A fitted model's guesses for possibly hypothetical materials (not simulated directly)

ML-r²SCAN predicts that LaZnCuSn2 in P-3m1 has a universal elastic anisotropy index of 0.95.
ML-r²SCAN gives MgMnIr4Ge2 in P4/mmm a universal elastic anisotropy index of 0.257.